Estimates, from a fitted model

compound | ML-estimated atomic volume [Å³ per atom]
AlPH$_{12}$C$_{3}$ is 10.7
KCaCr$_{2}$F$_{9}$ is 13.9
Ti$_{2}$Fe$_{12}$P$_{7}$ is 11.5
Ba$_{6}$TlH$_{10}$I$_{2}$Br$_{4}$ is 24
KCaH$_{3}$ is 17.3
NiSc$_{7}$Cl$_{12}$ (R$\bar{3}$) is 23
ZnH$_{8}$Cl$_{2}$O$_{4}$ is 11.0
Ca$_{3}$In$_{3}$P$_{5}$ is 24
CdCoHg$_{2}$WO$_{7}$ is 12.9
GaH$_{3}$SO$_{6}$ is 9.4
AlH2N is 10.3
NbCu$_{16}$C$_{6}$NCl$_{6}$ (P2$_{1}$/c) is 15.7
SbAlSe$_{2}$S$_{8}$ (Pbca) is 26
SbSe7BrF6 is 23
HoSFO$_{3}$ is 14.5
Er$_{2}$Pt$_{2}$Pb is 22
YbSb2Pd2 is 21
Li5Y2Cr2HO11 is 10.9
KAl(CO$_{3}$)(ONa)$_{2}$ (Cmcm) is 12.7
NH$_{7}$WMn$_{3}$O$_{2}$Cl$_{6}$ is 15.4
Rb$_{2}$WF$_{6}$ is 17.1
PrTlCo is 22
CsHoSiO$_{4}$ is 16.0
RbC$_{4}$SbO$_{8}$ is 14.6